| formula | functional | remark | work of interfacial separation [J m⁻²] |
|---|---|---|---|
| HoRh (110) [Pm-3m]/BP (110) [F-43m] junction | ML-r²SCAN+rVV10 | this method failed a lab check | 2.80 |
| Pt (110) [Fm-3m]/IrTe (10-10) [P6_3/mmc] junction | ML-r²SCAN+rVV10 | this method failed a lab check | 2.44 |
| ZrO2 (101) [P4_2/nmc]/MoSe2 (0001) [P6_3/mmc] junction | ML-r²SCAN+rVV10 | this method failed a lab check | 0.41 |
| Pm-3m ScPt(110) on P21/c Mg3P2O8(011), fit 2 | ML-r²SCAN+rVV10 | this method failed a lab check | 0.86 |
| Pt2Ge3 (100) [Pnma]/Nb21S8 (110) [I4/m] junction | ML-r²SCAN+rVV10 | this method failed a lab check | 3.93 |
| Cr5B3 (101) [I4/mcm]/Au (100) [Fm-3m] junction, lattice match 3 | ML-r²SCAN+rVV10 | this method failed a lab check | 3.43 |
| Fm-3m TbN(100) on Pmn21 Te2SO7(010) | ML-r²SCAN+rVV10 | this method failed a lab check | 0.42 |
| SrIn2O4 (001) [Pnma]/ScPdSb (100) [F-43m] junction | ML-r²SCAN+rVV10 | this method failed a lab check | 1.45 |